Estimates, from a fitted model

Columns: ML-estimated static dielectric constant ε(0); ML-estimated bandgap [eV]; ML-estimated enthalpy of formation [eV/atom]; ML-estimated Debye temperature Θ_D [K]
K0.7Cs0.3Br: 5.1 6.92 -2.05 147
Zn2Ge: 22 0.71 -0.04 321
Ir0.03Nb2.97F8: 8 1.37 -3.01 326
Ba2DyNbLa0.0144Y0.0036O6.036: 41 3.79 -3.42 430
In4Si3O12 [I-43d]: 10 4.57 -2.48 503
Cu2P2H2CO7: 5.4 3.28 -1.56 339
SrGeTeS6: 13 2.22 -0.72 239
PrYO3: 23 5.32 -3.84 442
Cr4Bi2S15: 17 0.82 -0.51 265
Sr4Nd10Fe3B3O28: 21 2.39 -3.22 408
Ho0.98Sm0.02SbO4: 14 4.31 -2.71 431
Hf0.25Ti0.25Zr0.2Pb0.05Sn0.25O2: 32 3.37 -3.00 485
Nb0.8Bi2.2O4: 72 1.86 -1.69 257
Mg0.9Zn0.1V2O6 [C2/m]: 12 2.32 -2.53 434
TiN2: 33 1.47 -1.07 904
ZrTaAlO6: 24 4.75 -3.42 604
BaEu2CuO5: 19 2.03 -2.77 332
LaGeSbO6: 13 4.77 -2.46 463
Sr2CuTe0.04W0.96O6: 21 2.42 -2.51 361
MnCdO2: 17 2.34 -1.68 398
FeNi2O7Pb2: 17 1.43 -1.24 347
Ca4B6O13: 7.1 6.76 -3.06 540
Sm2Re2O7: 18 0.92 -2.69 433
BaSn(PtO3)3: 10 1.90 -1.29 302